Estimated by a model fitted to DFT

With estimated r2SCAN+rVV10, we obtain for tetragonal PtS (100) with a hexagonal close-packed Lu (10-11) overlayer (remark: this method failed a lab check: work of separation) an ideal work of separation of 4.4 J m⁻².
Calculations on tetragonal FePd (001) with a cubic LaCd (110) overlayer with estimated r2SCAN+rVV10 yield an ideal work of separation of 3 J m⁻².